Estimates, from a fitted model

# ML-estimated band gap [eV]; ML-estimated highest phonon frequency [cm⁻¹]
GaYHg2Te5 = 0.85 222
Bi4PdS4O12 = 2.05 953
Ag3Sb0.4As0.6S3 = 1.94 360
ZnYbRbS3 = 2.59 350
BiNa2Cl3F2 = 3.78 371
BaCdGeS4 = 3.31 422
Cu3Zn2KS5 = 1.30 371
CdP0.5As0.5Se3 = 2.04 434
Y0.7In0.3O0.7H1.6 = 3.09 1751
Yb0.2Tm0.8VO4 = 3.64 926
PrAlSb2O8 = 3.61 851
CdH4C3SClO3 = 4.08 3029
Ce2Cs8N18O53 = 3.48 1553
In0.9Ga0.1P = 1.48 340
AlBa2SbO6 = 3.82 741
Nb3NaSe2O12 = 3.52 977
Se0.75S0.25 = 1.97 344
HgCl1.96Br0.04 = 4.28 326
SnIBr = 2.87 169
CsNdHgTe3 = 1.68 169
In2Se2.5Te0.5 = 1.52 234
CdCaSe2O6 = 4.87 812
PbTe0.44Pd0.11Se0.35S0.1 (Fm-3m) = 0.27 134
AgSe = 0.82 201
VTbSe2S8 = 1.34 509
Ni0.18Zn0.82O (Fm-3m) = 3.62 502
Cd3As1.7P0.3 = 0.12 267
SnLaKS4 = 2.73 367
As2Sr2S5 (#4) = 2.27 394
AgGaSi2Se6 = 2.46 489
AlBa2SbSe5 = 2.07 374
AlAs0.3Sb0.7 = 1.63 356